compound, symmetry, system, method, remark, result
"SrZrO3/Y0.5La0.5LuO3 heterostructure, pseudomorphic on PbSn0.75Ti0.25O3(001)", -, -, an ML model of a dielectric-dependent hybrid with spin–orbit coupling, this method failed a lab check, electron barrier from the first layer into the second 1.6 eV
non-crystalline Te44Ti12W44, -, -, ML-r2SCAN+rVV10, a learned potential made the glass, density 9.9 g/cm³
Ca3Cu2VO9, "P-3m1, No. 164", -, ML-DFT-r2SCAN, -, formation energy -2.1 eV per atom
Mn7HgSbPd7F32, "P-1, No. 2", -, ML-DFT-r2SCAN, -, electronic permittivity 3.6
Pd, "P63/mmc, No. 194", copper dissolved at low concentration, ML-DFT-r2SCAN, -, heat of solution from its element -0.2 eV
InMn2HgSe4, "I-42m, No. 121", antisite In on the Mn sublattice (InMn), ML-DFT-HSE06, further charges may be stable, transition level above valence band (0/-1) 1.3 eV
non-crystalline Ge20Se41Si13Te26, -, -, ML-r2SCAN+D3, a learned potential made the glass, formation energy -0.2 eV/atom
GaAs0.3125Sb0.6875/AlAs0.375Sb0.625 on InAs0.25P0.75(001), -, -, ML-HSE06 with spin–orbit coupling, this method failed a lab check, electron barrier from the first layer into the second 0.4 eV
CuS6Be2O4N2·2H2O, "P-1, No. 2", -, ML-r2SCAN+rVV10, -, shear modulus 14 GPa
Ho3Fe11B4, P6/mmm, -, ML-DFT-r2SCAN, -, plasma frequency 2.7 eV
TbMg(100) [Pm-3m]/CdBr2(0001) [P63mc] [4H polytype], -, -, ML-r2SCAN+rVV10, this method failed a lab check, work of separation 1.3 J/m²
non-crystalline Ge6Sb13Se81, -, -, ML-r2SCAN+rVV10, a learned potential made the glass, formation energy 0.0 eV/atom
Ba4ZnSe5, R3m, -, ML-r2SCAN+rVV10, -, formation energy -2.0 eV per atom
Zn2Si2AsP3(22-1) surface, "C2, No. 5", -, ML-RPBE, -, adsorption energy of H by RPBE -0.3 eV
Na4Br3ClO8(113) surface, "Cmcm, No. 63", -, ML-DFT-r2SCAN, -, ionization energy 5.9 eV
Sc4AuSiAs, P6mm, -, ML-DFT-r2SCAN, -, formation energy -0.9 eV per atom